Machine-learning estimates, not calculations

Compound, Space group, System, Functional, Remark, Result
4H-SiC, -, Sc_{C}-H_{Si}, estimated HSE06, -, complex binding energy for H_{Si}′ + Sc_{C}•• → (H_{Si}-Sc_{C})• (positive = bound) 4.45 eV
cubic BAs, F-43m, As on B's site next to Sr on B's site, estimated HSE06, -, complex binding energy for neutral defects (positive = bound) 0.98 eV
Ga2O3, C2/m, "As migration by the vacancy mechanism, β-phase, on O's site, paired with a vacancy of O, charge -1", ML-predicted r2SCAN, -, migration barrier 3.69 eV
α-Al2O3, -, Na_{i}-P_{O}, ML-HSE06, shallow levels aren't counted, (5+/4+) defect level above the top of the valence band 0.47 eV
monoclinic HfO2, "P21/c, No. 14", Fe_{i}-Lu_{Hf}, ML-HSE06, -, complex binding energy for Lu_{Hf}′ + Fe_{i}′ → (Lu_{Hf}-Fe_{i})′′ (positive = bound) 0.03 eV
diamond cubic Si, Fd-3m, interstitial Cl next to interstitial Co, estimated HSE06, shallow levels aren't counted, (2+/+) defect level above the top of the valence band 0.57 eV
monoclinic ZrO2, "P21/c, No. 14", Na_{i}-Sc_{Zr}, estimated HSE06, -, complex binding energy for Sc_{Zr}× + Na_{i}• → (Sc_{Zr}-Na_{i})• (positive = bound) 0.29 eV
hexagonal La2O3, "P-3m1, No. 164", Sc_{La}-Ge_{La}, surrogate HSE06, shallow levels aren't counted, (2+/+) defect level above the top of the valence band 0.58 eV
quartz-type GeO2, -, Zr_{Ge}-Ag_{Ge}, surrogate HSE06, -, complex binding energy for Fermi level at the host's own trapped hole's level (positive = bound) 0.39 eV
h-BN, P63/mmc, Ga on B's site next to interstitial Be, ML-predicted HSE06, shallow levels aren't counted, (2+/+) defect level above the top of the valence band 2.15 eV
α-quartz SiO2, -, Zn_{Si}-Fe_{Si}, ML-predicted HSE06, -, complex binding energy for Fe_{Si}× + Zn_{Si}′ → (Fe_{Si}-Zn_{Si})′ (positive = bound) 1.09 eV
bixbyite In2O3, Ia-3, Mn on In's site next to interstitial O, estimated HSE06, -, complex binding energy for Mn_{In}• + O_{i}• → (Mn_{In}-O_{i})•• (positive = bound) 0.31 eV
TiO2, "I41/amd, No. 141", "F hopping between interstitial positions, anatase, 1- charge state", ML-estimated r2SCAN, -, migration barrier 0.6 eV
GaN, -, Fe_{Ga}-Cu_{Ga}, ML-estimated HSE06, shallow levels aren't counted, (+/0) defect level above the top of the valence band 0.02 eV
GaAs, F-43m, "Pd migration by the interstitial mechanism, zinc-blende, charge +1", ML-r2SCAN, -, migration barrier 0.27 eV
C, Fd-3m, Cl on C's site next to interstitial H, ML-estimated HSE06, -, complex binding energy for Fermi level at the conduction band minimum (positive = bound) 1.68 eV
beta-Si3N4, P63/m, C on Si's site next to Li on Si's site, ML-predicted HSE06, -, complex binding energy for C_{Si}• + Li_{Si}× → (C_{Si}-Li_{Si})• (positive = bound) 1.91 eV